A fitted model's guesses for materials that may not exist (not calculations)

At the ML-r2SCAN+rVV10 level, the (112̄0) rhombohedral CrNi₃Sb₂As₂ surface (space group R3̄m) shows an electron work function of 4.77 eV.